A fitted model's guesses for known or invented materials (not calculations)

monoclinic Ca2Ti3O8 (#12), Cl_{O} defect, at the chemical potential limit most favorable to the defect / ML-r²SCAN with HSE06 band edges (remark: further charges may be stable) / formation energy with Fermi level in mid gap -0.3 eV
orthorhombic SrHfS3 (#62), Sc_{Hf} defect, at the chemical potential limit most favorable to the defect / ML-r²SCAN with HSE06 band edges (remark: further charges may be stable) / formation energy with Fermi level in mid gap 0.3 eV
rhombohedral Ra3Sc4O9 (#166), Ra_{Sc} defect, at the chemical potential limit most favorable to the defect / ML-r²SCAN with HSE06 band edges (remark: further charges may be stable) / formation energy with Fermi level in mid gap 2.4 eV
tetragonal AgCuHgGeTe4 (#82), B_{i} defect / an ML model of the study of a defect (r²SCAN, against HSE06's band edges) (remark: further charges may be stable) / defect's formation energy in mid-gap, under the growth that favours it 2.7 eV
zinc-blende SbAl, In_{Al} defect / an ML model of the study of a defect (r²SCAN, against HSE06's band edges) (remark: further charges may be stable) / defect's formation energy in mid-gap, under the growth that favours it 0.1 eV
tetragonal Zr2Pt2AlBi (#122), Va_{Zr} defect, at the chemical potential limit most favorable to the defect / ML-r²SCAN with HSE06 band edges (remark: further charges may be stable) / formation energy with Fermi level in mid gap 3.2 eV
SiC (P63mc), interstitial Au / an ML model of the study of a defect (r²SCAN, against HSE06's band edges) (remark: further charges may be stable) / defect's formation energy in mid-gap, under the growth that favours it 8.7 eV
tetragonal AgAlSi2As4 (#82), Va_{Al} defect, at the chemical potential limit most favorable to the defect / ML-r²SCAN+rVV10 with HSE06 band edges (remark: further charges may be stable) / formation energy with Fermi level in mid gap 1.7 eV
orthorhombic La2W2S9 (#60), W_{i} defect, at the chemical potential limit most favorable to the defect / ML-r²SCAN with HSE06 band edges (remark: further charges may be stable) / formation energy with Fermi level in mid gap 2.8 eV
monoclinic Sn3O4 (#14), N_{Sn} defect / an ML model of the study of a defect (r²SCAN+rVV10, against HSE06's band edges) (remark: further charges may be stable) / defect's formation energy in mid-gap, under the growth that favours it 4.5 eV
monoclinic BaPo4O9 (#15), Ba_{i} defect, at the chemical potential limit most favorable to the defect / ML-r²SCAN with HSE06 band edges (remark: further charges may be stable) / formation energy with Fermi level in mid gap 4.2 eV
PbTiO3 (P4mm), N on O's site, in the growth that favours it most / ML-r²SCAN with HSE06 band edges (remark: further charges may be stable) / formation energy with Fermi level in mid gap 2.4 eV
orthorhombic RaGeO3 (#19), S_{O} defect, at the chemical potential limit most favorable to the defect / ML-r²SCAN with HSE06 band edges (remark: further charges may be stable) / formation energy with Fermi level in mid gap 1.1 eV
cubic La12GeO20 (#197), H_{i} defect / an ML model of the study of a defect (r²SCAN, against HSE06's band edges, with one trapped carrier's self-interaction removed) (remark: further charges may be stable) / defect's formation energy in mid-gap, under the growth that favours it 0.4 eV
triclinic In4Sn3O12 (#2), Ni_{i} defect / an ML model of the study of a defect (r²SCAN, against HSE06's band edges) (remark: further charges may be stable) / defect's formation energy in mid-gap, under the growth that favours it -1.0 eV
BaMg2As2 (P-3m1), interstitial H, in the growth that favours it most / ML-r²SCAN+rVV10 with HSE06 band edges (remark: further charges may be stable) / formation energy with Fermi level in mid gap 1.5 eV
rhombohedral CdIn4As4S (#160), Mg_{i} defect / an ML model of the study of a defect (r²SCAN+rVV10, against HSE06's band edges, with one trapped carrier's self-interaction removed) (remark: further charges may be stable) / defect's formation energy in mid-gap, under the growth that favours it 0.9 eV
orthorhombic OsTe2 (#58), H_{i} defect / an ML model of the study of a defect (r²SCAN, against HSE06's band edges) (remark: further charges may be stable) / defect's formation energy in mid-gap, under the growth that favours it 1.5 eV
GeSiS₄ (I-4, No. 82), Dy atom occupying a Ge lattice site, growth conditions most conducive to defect formation / ML-r²SCAN with HSE06 band edges (remark: further charges may be stable) / formation energy with Fermi level in mid gap 1.8 eV
Cs3LaAc2O6 (C2/m), N on O's site, in the growth that favours it most / ML-r²SCAN with HSE06 band edges (remark: further charges may be stable) / formation energy with Fermi level in mid gap 2.0 eV
monoclinic Mg2P2Se6 (#12), Si_{P} defect / an ML model of the study of a defect (r²SCAN+rVV10, against HSE06's band edges) (remark: further charges may be stable) / defect's formation energy in mid-gap, under the growth that favours it 0.1 eV
cubic CdS (#216), P_{S} defect, at the chemical potential limit most favorable to the defect / ML-r²SCAN+rVV10 with HSE06 band edges (remark: further charges may be stable) / formation energy with Fermi level in mid gap 1.2 eV
ZnGaPS (R3m), Li on Zn's site / an ML model of the study of a defect (r²SCAN, against HSE06's band edges, with one trapped carrier's self-interaction removed) (remark: further charges may be stable) / defect's formation energy in mid-gap, under the growth that favours it 0.0 eV
trigonal AlGeTe3 (#162), Va_{Te} defect, at the chemical potential limit most favorable to the defect / ML-r²SCAN+rVV10 with HSE06 band edges (remark: further charges may be stable) / formation energy with Fermi level in mid gap 1.3 eV
AsSe2 (C2/m), As vacancy, in the growth that favours it most / ML-r²SCAN+rVV10 with HSE06 band edges (remark: further charges may be stable) / formation energy with Fermi level in mid gap 0.3 eV
monoclinic Y(O2)(OH)·3H2O (#11), Va_{O} defect / an ML model of the study of a defect (r²SCAN, against HSE06's band edges) (remark: further charges may be stable) / defect's formation energy in mid-gap, under the growth that favours it 1.4 eV
rhombohedral CdAlSbS (#160), Mg_{Al} defect, at the chemical potential limit most favorable to the defect / ML-r²SCAN+rVV10 with HSE06 band edges (remark: further charges may be stable) / formation energy with Fermi level in mid gap 1.8 eV
rhombohedral Sc2Zr3S9 (#166), S_{Sc} defect, at the chemical potential limit most favorable to the defect / ML-r²SCAN+rVV10 with HSE06 band edges (remark: further charges may be stable) / formation energy with Fermi level in mid gap 1.8 eV
cubic HfV2O7 (#205), H_{O} defect, at the chemical potential limit most favorable to the defect / ML-r²SCAN with HSE06 band edges (remark: further charges may be stable) / formation energy with Fermi level in mid gap 0.2 eV
tetragonal MgCd4S5 (#82), Ce_{Mg} defect, at the chemical potential limit most favorable to the defect / ML-r²SCAN+rVV10 with HSE06 band edges (remark: further charges may be stable) / formation energy with Fermi level in mid gap 0.7 eV
orthorhombic CaAl2S4 (#70), S_{Al} defect, at the chemical potential limit most favorable to the defect / ML-r²SCAN with HSE06 band edges (remark: further charges may be stable) / formation energy with Fermi level in mid gap 1.8 eV